Estimated by a model fitted to DFT

{"formula": "C-type Sc2O3", "case": "Fe_i-Sc_i pair", "xc": "surrogate HSE", "binding energy (positive if they attract) (between neutral defects) [eV]": 0.96}
{"formula": "zircon-type HfSiO4", "sg": "I4_1/amd", "case": "Ag hopping between interstitial positions, singly negative", "xc": "estimated r²SCAN", "migration barrier [eV]": 0.25}
{"formula": "4H-SiC", "case": "Cd_C-Cu_i pair", "xc": "estimated HSE", "remark": "shallow levels aren't counted", "transition level above valence band (+1/0) [eV]": 0.97}
{"formula": "α-Al2O3", "case": "Sr_Al-Va_Al pair", "xc": "ML-predicted HSE", "remark": "shallow levels aren't counted", "transition level above valence band (+1/0) [eV]": 1.2}